Properties predicted by machine learning for possibly hypothetical materials (not simulated directly):

GaAs covered by B0.9Al0.1O1.5 was studied in ML-r2SCAN with hybrid band edges (remark: a learned potential made the glass; this method failed a lab check), where its conduction band offset (CBO, B0.9Al0.1O1.5 relative to GaAs) equals 4.22 eV.
amorphous La0.8Tm0.2O1.5 on monolayer MoS2 was studied in ML-r2SCAN with hybrid band edges (remark: a learned potential made the glass; this method failed a lab check; 4f levels left out), where its conduction band offset (CBO, La0.8Tm0.2O1.5 relative to MoS2) equals 3.71 eV.
Within ML-r2SCAN with hybrid band edges, ML WSe2 covered by Ti0.9Ta0.1O2.05 (remark: a learned potential made the glass; this method failed a lab check) is found to have a conduction band offset (CBO, Ti0.9Ta0.1O2.05 relative to WSe2) of -0.33 eV.
Within ML-r2SCAN with hybrid band edges, GaAs covered by Ti0.6Hf0.4O1.45N0.36 (remark: a learned potential made the glass; this method failed a lab check) is found to have a conduction band offset (CBO, Ti0.6Hf0.4O1.45N0.36 relative to GaAs) of 0.62 eV.
Ge7Sn covered by Pr0.8Si0.2O1.6 was studied in ML-r2SCAN with hybrid band edges (remark: a learned potential made the glass; this method failed a lab check; 4f levels left out), where its conduction band offset (CBO, Pr0.8Si0.2O1.6 relative to Ge7Sn) equals 3.34 eV.
ML WS2 covered by Eu0.7P0.3O1.1N0.47 was studied in ML-r2SCAN with hybrid band edges (remark: a learned potential made the glass; this method failed a lab check), where its conduction band offset (CBO, Eu0.7P0.3O1.1N0.47 relative to WS2) equals 2.17 eV.
Within ML-r2SCAN with hybrid band edges, GaN covered by Si0.9N0.1O1.95 (remark: a learned potential made the glass; this method failed a lab check) is found to have a conduction band offset (CBO, Si0.9N0.1O1.95 relative to GaN) of 3.90 eV.
Within ML-r2SCAN with hybrid band edges, amorphous AlTaO4 on monolayer WSe2 (remark: a learned potential made the glass; this method failed a lab check) is found to have a conduction band offset (CBO, AlTaO4 relative to WSe2) of 0.73 eV.
Si covered by Hf0.8Sr0.2O1.31N0.33 was studied in ML-r2SCAN with hybrid band edges, after melting in r2SCAN (remark: this method failed a lab check), where its conduction band offset (CBO, Hf0.8Sr0.2O1.31N0.33 relative to Si) equals 1.36 eV.
4H-SiC covered by Ti0.8Zr0.2O1.9 was studied in ML-r2SCAN with hybrid band edges (remark: a learned potential made the glass; this method failed a lab check), where its conduction band offset (CBO, Ti0.8Zr0.2O1.9 relative to 4H-SiC) equals -0.38 eV.
4H-SiC covered by HoN was studied in ML-r2SCAN with hybrid band edges (remark: a learned potential made the glass; this method failed a lab check; 4f levels left out), where its conduction band offset (CBO, HoN relative to 4H-SiC) equals -0.85 eV.
Within ML-r2SCAN with hybrid band edges, GaN covered by Ga0.9Zn0.1O1.45 (remark: a learned potential made the glass; this method failed a lab check) is found to have a conduction band offset (CBO, Ga0.9Zn0.1O1.45 relative to GaN) of 0.30 eV.
ML WS2 covered by ZnO0.73As0.18 was studied in ML-r2SCAN with hybrid band edges (remark: a learned potential made the glass; this method failed a lab check), where its conduction band offset (CBO, Zn1O0.73As0.18 relative to WS2) equals 0.27 eV.
GaSb covered by Tm0.6Dy0.4O1.09N0.27 was studied in ML-r2SCAN with hybrid band edges (remark: a learned potential made the glass; this method failed a lab check; 4f levels left out), where its conduction band offset (CBO, Tm0.6Dy0.4O1.09N0.27 relative to GaSb) equals 1.83 eV.
Within ML-r2SCAN with hybrid band edges, ML WSe2 covered by Si0.9Sc0.1O1.95 (remark: a learned potential made the glass; this method failed a lab check) is found to have a conduction band offset (CBO, Si0.9Sc0.1O1.95 relative to WSe2) of 2.28 eV.
ML WS2 covered by GaO1.71Ba0.19 was studied in ML-r2SCAN with hybrid band edges (remark: a learned potential made the glass; this method failed a lab check), where its conduction band offset (CBO, Ga1O1.71Ba0.19 relative to WS2) equals 0.68 eV.
GaN covered by Be0.6Zr0.4O1.4 was studied in ML-r2SCAN with hybrid band edges (remark: a learned potential made the glass; this method failed a lab check), where its conduction band offset (CBO, Be0.6Zr0.4O1.4 relative to GaN) equals 1.92 eV.
Si3Ge covered by Dy0.6Hf0.4O1.7 was studied in ML-r2SCAN with hybrid band edges (remark: a learned potential made the glass; this method failed a lab check; 4f levels left out), where its conduction band offset (CBO, Dy0.6Hf0.4O1.7 relative to Si3Ge) equals 1.93 eV.
Within ML-r2SCAN with hybrid band edges, amorphous La0.6Sr0.4O1.3 on GaN (remark: a learned potential made the glass; this method failed a lab check) is found to have a conduction band offset (CBO, La0.6Sr0.4O1.3 relative to GaN) of 1.43 eV.
Within ML-r2SCAN with hybrid band edges, 4H-SiC covered by Ta0.9Si0.1S2.45 (remark: a learned potential made the glass; this method failed a lab check) is found to have a conduction band offset (CBO, Ta0.9Si0.1S2.45 relative to 4H-SiC) of 0.46 eV.
amorphous TiZnO3 on InGaAs2 was studied in ML-r2SCAN with hybrid band edges (remark: a learned potential made the glass; this method failed a lab check), where its conduction band offset (CBO, TiZnO3 relative to InGaAs2) equals 1.87 eV.
Within ML-r2SCAN with hybrid band edges, GaN covered by Sc0.9Ca0.1O1.45 (remark: a learned potential made the glass; this method failed a lab check) is found to have a conduction band offset (CBO, Sc0.9Ca0.1O1.45 relative to GaN) of 1.74 eV.
4H-SiC covered by Hf0.6Ge0.4O1.22N0.52 was studied in ML-r2SCAN with hybrid band edges (remark: a learned potential made the glass; this method failed a lab check), where its conduction band offset (CBO, Hf0.6Ge0.4O1.22N0.52 relative to 4H-SiC) equals 0.32 eV.
Within ML-r2SCAN with hybrid band edges, 4H-SiC covered by Hf0.8Nb0.2O2.1 (remark: a learned potential made the glass; this method failed a lab check) is found to have a conduction band offset (CBO, Hf0.8Nb0.2O2.1 relative to 4H-SiC) of 0.31 eV.